ML-r2SCAN predicts that Ga$_2$In$_2$ZnHg$_3$Cs$_4$Te$_{12}$ [C2/c, #15] (temperature: 300) has a mean lattice thermal conductivity with one isotope of each element at 300 K by the Boltzmann equation in r2SCAN of 0.24 W/(m K).
ML-r²SCAN+rVV10 predicts that BeCd$_2$Se$_2$S [Cmc2$_1$, #36] has a mean lattice thermal conductivity with one isotope of each element at 300 K by the Boltzmann equation in r2SCAN of 5 W/(m K).
ML-r²SCAN+rVV10 predicts that Al$_7$InSb$_8$ [F$\bar{4}$3m, #216] has a mean lattice thermal conductivity with one isotope of each element at 300 K by the Boltzmann equation in r2SCAN of 28 W/(m K).
ML-r2SCAN predicts that LiPO$_3$ (lithium metaphosphate) [P2$_1$/c, #14] has a mean lattice thermal conductivity with one isotope of each element at 300 K by the Boltzmann equation in r2SCAN of 2.5 W/(m K).
ML-r2SCAN predicts that HfTiO$_4$ [Cm, #8] (evaluated at temperature T = 300 K) has an isotopically pure lattice thermal conductivity of 5 W/(m K).
ML-r2SCAN gives ThFe4As10P2 [Imm2] a mean lattice thermal conductivity with one isotope of each element at 300 K by the Boltzmann equation in r2SCAN of 5 W/(m K).
ML-r2SCAN predicts that CaAgLaTeO$_6$ [P2$_1$, #4] (temperature: 300) has a mean lattice thermal conductivity with one isotope of each element at 300 K by the Boltzmann equation in r2SCAN of 1.5 W/(m K).
ML-r2SCAN predicts that NbMnLaSrO$_6$ [P2$_1$, #4] (evaluated at temperature T = 300 K) has an isotopically pure lattice thermal conductivity of 2.9 W/(m K).
ML-r2SCAN gives V$_{16}$Ti$_7$ZrO$_{56}$ [P3$_2$21, #154] (evaluated at temperature T = 300 K) an isotopically pure lattice thermal conductivity of 1.4 W/(m K).
ML-r2SCAN gives LiScGe2O6 [C2/c] (at 300 K) an isotopically pure lattice thermal conductivity of 4 W/(m K).
ML-r2SCAN predicts that Ni$_2$Cs$_3$Se$_4$ [P2$_1$/m, #11] (temperature: 300) has a mean lattice thermal conductivity with one isotope of each element at 300 K by the Boltzmann equation in r2SCAN of 0.6 W/(m K).
ML-r2SCAN predicts that WV$_2$BaO$_6$ [Amm2, #38] (temperature: 300) has a mean lattice thermal conductivity with one isotope of each element at 300 K by the Boltzmann equation in r2SCAN of 9 W/(m K).
ML-r2SCAN gives TlNaK$_2$F$_6$ [Fm$\bar{3}$m, #225] (evaluated at temperature T = 300 K) an isotopically pure lattice thermal conductivity of 0.9 W/(m K).
ML-r²SCAN+rVV10 predicts that Mg$_2$TeO [I$\bar{4}$2d, #122] (evaluated at temperature T = 300 K) has an isotopically pure lattice thermal conductivity of 7 W/(m K).
ML-r2SCAN predicts that Cd2SiO4 [Cc] (at 300 K) has an isotopically pure lattice thermal conductivity of 1.9 W/(m K).
ML-r²SCAN+rVV10 gives PbBaNa$_2$Sb$_2$ [Cm, #8] (temperature: 300) a mean lattice thermal conductivity with one isotope of each element at 300 K by the Boltzmann equation in r2SCAN of 0.9 W/(m K).
ML-r2SCAN predicts that W$_2$Si$_3$O$_{12}$ [C2/c, #15] (temperature: 300) has a mean lattice thermal conductivity with one isotope of each element at 300 K by the Boltzmann equation in r2SCAN of 4 W/(m K).
ML-r2SCAN predicts that NiThSb [F$\bar{4}$3m, #216] has a mean lattice thermal conductivity with one isotope of each element at 300 K by the Boltzmann equation in r2SCAN of 6 W/(m K).
ML-r²SCAN+U gives Sc$_2$MnBaO$_5$ [P2$_1$/c, #14] (evaluated at temperature T = 300 K) an isotopically pure lattice thermal conductivity of 3.1 W/(m K).
ML-r²SCAN+U gives pseudobrookite ferric titanate (evaluated at temperature T = 300 K) an isotopically pure lattice thermal conductivity of 8 W/(m K).
ML-r2SCAN gives CsSe$_2$O$_6$ [P1, #1] a mean lattice thermal conductivity with one isotope of each element at 300 K by the Boltzmann equation in r2SCAN of 0.5 W/(m K).
ML-r2SCAN predicts that CaGa$_2$Se$_4$ (calcium selenogallate) [Fddd, #70] (evaluated at temperature T = 300 K) has an isotopically pure lattice thermal conductivity of 1.7 W/(m K).
ML-r2SCAN predicts that SiGeSb4S12 [P2/c] has a mean lattice thermal conductivity with one isotope of each element at 300 K by the Boltzmann equation in r2SCAN of 0.8 W/(m K).
ML-r²SCAN+rVV10 gives InLaTe$_3$ [Cmcm, #63] (evaluated at temperature T = 300 K) an isotopically pure lattice thermal conductivity of 1.0 W/(m K).
ML-r2SCAN gives CuSi$_{23}$O$_{48}$ [C2, #5] (temperature: 300) a mean lattice thermal conductivity with one isotope of each element at 300 K by the Boltzmann equation in r2SCAN of 2.3 W/(m K).
ML-r2SCAN predicts that BiSnPtIrHf$_2$ [Pmm2, #25] (temperature: 300) has a mean lattice thermal conductivity with one isotope of each element at 300 K by the Boltzmann equation in r2SCAN of 11 W/(m K).
ML-r2SCAN gives Sn$_4$Li$_{12}$Na$_3$CsO$_{16}$ [I4/m, #87] (evaluated at temperature T = 300 K) an isotopically pure lattice thermal conductivity of 2.3 W/(m K).
ML-r2SCAN predicts that Zr$_4$TeS$_7$ [P6$_3$/mmc, #194] (evaluated at temperature T = 300 K) has an isotopically pure lattice thermal conductivity of 6 W/(m K).
ML-r2SCAN gives Si$_3$SbAs$_4$IrRh [P$\bar{1}$, #2] (temperature: 300) a mean lattice thermal conductivity with one isotope of each element at 300 K by the Boltzmann equation in r2SCAN of 16 W/(m K).
ML-r2SCAN predicts that Li3Cu2Al5S10 [P21] has a mean lattice thermal conductivity with one isotope of each element at 300 K by the Boltzmann equation in r2SCAN of 4 W/(m K).
ML-r²SCAN+rVV10 gives Ga$_4$CuTl$_3$Te$_8$ [Pmmn, #59] a mean lattice thermal conductivity with one isotope of each element at 300 K by the Boltzmann equation in r2SCAN of 0.4 W/(m K).
ML-r2SCAN predicts that In$_2$SiO$_5$ [C2/c, #15] has a mean lattice thermal conductivity with one isotope of each element at 300 K by the Boltzmann equation in r2SCAN of 5 W/(m K).